A fitted model's guesses:

With ML-r2SCAN+U, we obtain for NaNpTlBr6 [Pna21] a vibrational free energy (100 K) of 4.1 meV/atom.

Calculations on SrCu2Pd2Rh2 [Cmc2_1] with ML-r2SCAN yield an interband ε2 (1.25 eV) of 36.0.